Estimated by a model fitted to DFT

Compound; Symmetry; System; Functional; Remark; Result
baddeleyite-type hafnium dioxide; -; Be–Fe complex (BeHf–FeHf); ML-estimated HSE06; shallow levels aren't counted; double donor level (2+/+) above Ev 0.37 eV
alpha-gallium(III) nitride; -; C–Ti complex (CGa–TiGa); estimated HSE06; shallow levels aren't counted; double donor level (2+/+) above Ev 2.43 eV
4H-carborundum; -; Pt–vacancy complex (PtSi–VC); estimated HSE06; shallow levels aren't counted; double donor level (2+/+) above Ev 0.38 eV
m-zirconium oxide; -; Hf–Zn complex (HfZr–ZnZr); estimated HSE06; shallow levels aren't counted; donor level (+/0) above Ev 0.54 eV
beta-trisilicon tetranitride; P63/m; Al–Br complex (AlSi–BrN); estimated HSE06; shallow levels aren't counted; transition level (-/3-) above Ev 5.77 eV
alpha-quartz silicon dioxide; -; Na–P complex (NaSi–PO); ML-HSE06; shallow levels aren't counted; acceptor level (0/-) above Ev 3.63 eV
θ-Al2O3; C2/m; interstitial F next to interstitial Li; ML-predicted HSE06; shallow levels aren't counted; donor level (+/0) above Ev 0.84 eV
hexagonal lanthanum(III) oxide; P-3m1; Br–Fe complex (BrO–FeLa); estimated HSE06; shallow levels aren't counted; acceptor level (0/-) above Ev 4.5 eV
zincblende Si0.5Ge0.5; -; Pt–Sc complex (PtGe–ScGe), ordered alloy phase; surrogate HSE06; shallow levels aren't counted; acceptor level (0/-) above Ev 0.34 eV
wurtzite BeO; P63mc; interstitial Li next to interstitial N; ML-estimated HSE06; shallow levels aren't counted; donor level (+/0) above Ev 2.8 eV
bixbyite yttrium(III) oxide; -; Ge–In complex (GeY–InY); ML-estimated HSE06; shallow levels aren't counted; triple acceptor level (2-/3-) above Ev 5.17 eV
monoclinic gallia; -; Ca–P complex (CaGa–PO); ML-estimated HSE06; shallow levels aren't counted; transition level (2+/0) above Ev 2.44 eV
zincblende gallium(III) phosphide; -; B–F complex (BGa–FP); surrogate HSE06; shallow levels aren't counted; transition level (0/2-) above Ev 2 eV
2H-tungsten(IV) selenide; -; Re–Zn complex (ReW–ZnW); ML-HSE06; shallow levels aren't counted; double acceptor level (-/2-) above Ev 1.05 eV
indium gallium zinc oxide; P2/m; Li–Na complex (Li_Zn–Na_i), ordered alloy phase; ML-predicted HSE06; shallow levels aren't counted; donor level (+/0) above Ev 0.21 eV
diamond (carbon); -; As–Sb complex (AsC–SbC); ML-estimated HSE06; shallow levels aren't counted; donor level (+/0) above Ev 3.8 eV
zincblende zinc(II) selenide; -; Re–Cr complex (Re_Zn–Cr_i); ML-HSE06; shallow levels aren't counted; double donor level (2+/+) above Ev 0.97 eV
cubic boron nitride; -; Ta–H complex (Ta_B–H_i); estimated HSE06; shallow levels aren't counted; donor level (+/0) above Ev 4.19 eV